# Properties predicted by machine learning for materials that may not exist (not simulated directly)

When In₃NiZn₄ [P4/mmm] is calculated with ML-DFT-r2SCAN, the incompressibility is 73 GPa.
When amorphous GaTiON (38 at.% Ga, 2.9 at.% Ti, 52.1 at.% O and 7.1 at.% N) is calculated with an ML model of a learned potential, the density is 4.34 g/cm³.
We ran ML-r2SCAN+D3 on amorphous S-Ga (17 at.% Ga, balance S) (remark: a learned potential made the glass) and found that its formation energy per atom is -0.17 eV/atom.
When ordered ZnTe₀.₅S₀.₅(100) [I-42d] is calculated with ML-DFT-r2SCAN, the γ_surf is 0.48 J/m2.